crystal	space group	case	method	surface energy per unit area [J m⁻²]
Cr₂SbN(0001) surface	P-6m2, no. 187	-	ML-r2SCAN meta-GGA	0.62
MgHgTeS(01-18) surface	R3m, no. 160	-	ML-r2SCAN+rVV10	0.40
SnSeO₃(21-1) surface	P2₁/m, no. 11	-	ML-r2SCAN meta-GGA	0.16
Nb₂Si(210) surface	Pnma, no. 62	-	ML-r2SCAN meta-GGA	2.41
SrAlH₅(101) surface	C222₁, no. 20	-	ML-r2SCAN meta-GGA	0.52
Hg₂GeTe₄(100) surface	I-42m, no. 121	-	ML-r2SCAN+rVV10	0.32
Ti₅CrOs₂(10-10) surface	P3₁21, no. 152	-	ML-r2SCAN meta-GGA	2.37
Lu3Ac2O5Cl5	P21/m	(001) surface	ML-r2SCAN meta-GGA	0.19
CaThB₂N₄(01-12) surface	R32, no. 155	-	ML-r2SCAN meta-GGA	1.33
LiNiTe₂O₈(100) surface	P-1, no. 2	-	ML-r2SCAN+U	0.70
NaBaAsSe₃(10-10) surface	P-3, no. 147	-	ML-r2SCAN meta-GGA	0.29
Mg₃Ga₄Se₉(100) surface	C2, no. 5	-	ML-r2SCAN+rVV10	0.62
Sr₃Ca₃Al₄Te₂O₁₈(10-10) surface	P321, no. 150	-	ML-r2SCAN meta-GGA	1.29
Co₃Sn₄Mg₃(211) surface	Im-3m, no. 229	-	ML-r2SCAN meta-GGA	0.88
Y6RhSe5	C2/m	(11-1) surface	ML-r2SCAN meta-GGA	0.80
SrCaAlTaO₆(100) surface	I-4, no. 82	-	ML-r2SCAN meta-GGA	1.49